Surrogate-model predictions

crystal; functional; ideal work of separation [J/m^2]
Ta3AlC2(0001) deposited on LaRh(001); ML-estimated r²SCAN+rVV10; 3.26